Surrogate-model predictions

Crystal; Theory; Remark; Interfacial work of separation [J/m2]
cubic V3Ge(111)/rhombohedral Fe2O3(0001) junction; ML-predicted r²SCAN+rVV10; this method failed a lab check: work of separation; 3.49
tetragonal MoSi2(001)/cubic SiC2N4(100) junction; ML-predicted r²SCAN+rVV10; this method failed a lab check: work of separation; 1.27